formula	symmetry	functional	electron effective mass along the c axis [m0]
AgLi6TaO6	R-3m	ML-DFT (r2SCAN)	1.0
Tl$_6$MnS$_4$	P6$_3$mc, #186	ML-DFT (r2SCAN)	0.4
CaBeH$_4$	P$\bar{6}$2m, #189	ML-DFT (r2SCAN)	0.7
NaAg$_3$BiBr$_3$Cl$_6$	P1, #1	ML-r2SCAN+rVV10	3
CsRbCdF4	P-1	ML-DFT (r2SCAN)	0.6
FrCu2ICl2	P21/m	ML-r2SCAN+rVV10	0.4
KNH2SO3	Pnma	ML-DFT (r2SCAN)	0.5
LiURuO6	P-31c	ML-DFT (r2SCAN)	5
Ga$_2$CrVO$_6$	R3, #146	ML-r2SCAN+U	7
HfAl$_2$N$_4$O$_{15}$	I$\bar{4}$, #82	ML-r2SCAN+U	9
La2GaVO6	R3	ML-r2SCAN+U	6
Zr$_3$SiO$_8$	I$\bar{4}$2m, #121	ML-DFT (r2SCAN)	3
MnF$_4$	Cmce, #64	ML-r2SCAN+U+rVV10	1.4
K$_2$BaMgSb$_2$	Pmc2$_1$, #26	ML-r2SCAN+rVV10	0.3
Fe3C4N5Cl6	Pbca	ML-r2SCAN+rVV10	21
CsBa$_2$Sc$_2$InTe$_7$	Cmc2$_1$, #36	ML-r2SCAN+rVV10	0.7
Li8H7CuF3N4O4S	Cc	ML-r2SCAN+rVV10	10
Sr3Zr2TiO9	P42212	ML-DFT (r2SCAN)	1.0
CsRbNa$_2$TiGeF$_{12}$	P$\bar{1}$, #2	ML-DFT (r2SCAN)	36
GdYCO	R$\bar{3}$m, #166	ML-DFT (r2SCAN)	0.6
MgCdLu$_2$O$_8$	Cmmm, #65	ML-DFT (r2SCAN)	2.1
Gd(CN$_2$)F	Cmcm, #63	ML-DFT (r2SCAN)	2.0
Cu$_5$MnF$_{12}$	C2/m, #12	ML-r2SCAN+U	4
Sr$_2$Ag$_2$MgO$_2$Se$_2$	I4/mmm, #139	ML-DFT (r2SCAN)	0.24